# Values estimated by a neural network

1. CsI3Zn (space group #139), (112)-oriented surface, from the bulk band edges: ML-r2SCAN+rVV10 E_vac − E_VBM 6.19 eV
2. Fe2RbS3 (space group #63), (011)-oriented surface, from the bulk band edges: ML-r2SCAN+rVV10 E_vac − E_VBM 5.31 eV
3. Ag3RbSe2 (space group #12), (51-1)-oriented surface, from the bulk band edges: ML-HSE E_vac − E_VBM 4.83 eV
4. calcium monoaluminate (space group #62), (001)-oriented surface, from the bulk band edges: ML-r²SCAN E_vac − E_VBM 6.88 eV
5. promethium sesquisulfide (space group #167), (01-18)-oriented surface, from the bulk band edges: ML-HSE (remark: 4f levels left out) E_vac − E_VBM 6.21 eV
6. SbAsS5 (space group Fdd2), (100) surface, from the bulk band edges: ML-r2SCAN+rVV10 E_vac − E_VBM 6.28 eV
7. ZnEr2S4 (space group Fd-3m), (111) surface, from the bulk band edges: ML-HSE (remark: 4f levels left out) E_vac − E_VBM 5.08 eV
8. La2TiP2N6 (space group R-3m), (10-11) surface, from the bulk band edges: ML-r²SCAN E_vac − E_VBM 3.56 eV